A fitted model's guesses for real and hypothetical materials:

- Y2Mn2Fe3 (C2/m): ML-r2SCAN meta-GGA bulk over shear modulus 1.80
- Lu2MnSi4 (Amm2): ML-r2SCAN meta-GGA bulk over shear modulus 1.43
- Hf3MnS8 (R-3m): ML-r2SCAN meta-GGA bulk over shear modulus 1.74
- Ni2OGa (Fm-3m): ML-r2SCAN meta-GGA bulk over shear modulus 4.69
- Ce6FeGe18La2Ni5 (Amm2): ML-r2SCAN meta-GGA bulk over shear modulus 1.66
- ordered Hf0.25Zr0.75La2 (R3m): ML-r2SCAN meta-GGA bulk over shear modulus 1.81
- DyCu2Si2 (I4/mmm): ML-r2SCAN meta-GGA bulk over shear modulus 1.57
- Cu2InMg5Pt2Y3 (I4/mmm): ML-r2SCAN meta-GGA bulk over shear modulus 2.44
- Ag4Ca4Mg6Ru5Y6 (P-3m1): ML-r2SCAN meta-GGA bulk over shear modulus 2.42
- GaNbPdPt (I-4m2): ML-r2SCAN meta-GGA bulk over shear modulus 3.82
- AlMn6Mo4S18V3 (Cc): ML-r2SCAN+rVV10 bulk over shear modulus 2.13
- BaZn2(AsO4)2 (P21/c): ML-r2SCAN meta-GGA bulk over shear modulus 2.86
- B14In4Ti3Zr6 (Immm): ML-r2SCAN meta-GGA bulk over shear modulus 1.40
- Ti5VCo4 (P4/mmm): ML-r2SCAN meta-GGA bulk over shear modulus 1.99
- Ga5In4 (P6_3/mcm): ML-r2SCAN meta-GGA bulk over shear modulus 6.59
- Cu2O7PSb (Cm): ML-r2SCAN meta-GGA bulk over shear modulus 2.12
- BGaGe6La2 (R-3m): ML-r2SCAN meta-GGA bulk over shear modulus 1.71
- Na2SrZrBeF10 (P21/c): ML-r2SCAN meta-GGA bulk over shear modulus 2.13
- ClCsO5SeU (P2_1/c): ML-r2SCAN meta-GGA bulk over shear modulus 1.92
- Ba4PbS5 (I4): ML-r2SCAN meta-GGA bulk over shear modulus 1.85
- Mg8Ti8Zn7GeAu8 (F-43m): ML-r2SCAN meta-GGA bulk over shear modulus 2.38
- Ca2EuCu2GaO7 (Ima2): ML-r2SCAN meta-GGA bulk over shear modulus 2.07
- C5H4BrClCuSb (P2_1/c): ML-r2SCAN+rVV10 bulk over shear modulus 2.35
- CeAgAu (P-6m2): ML-r2SCAN meta-GGA bulk over shear modulus 3.81
- Ge2MnSe3Tl6 (I-4m2): ML-r2SCAN meta-GGA bulk over shear modulus 2.69
- Au3Ca2Rh2 (C2/m): ML-r2SCAN meta-GGA bulk over shear modulus 2.86
- Nb3Sn2 (P4/mbm): ML-r2SCAN meta-GGA bulk over shear modulus 2.17
- MoO10TiV2 (P2_1): ML-r2SCAN+rVV10 bulk over shear modulus 1.64
- Hf2ScTiZr4 (P4/mmm): ML-r2SCAN meta-GGA bulk over shear modulus 2.39
- CdMg6Nd3Pt5 (I-43m): ML-r2SCAN meta-GGA bulk over shear modulus 3.60
- AlBe (Cmcm): ML-r2SCAN meta-GGA bulk over shear modulus 1.44
- HfPd6Sn (Fm-3m): ML-r2SCAN meta-GGA bulk over shear modulus 2.38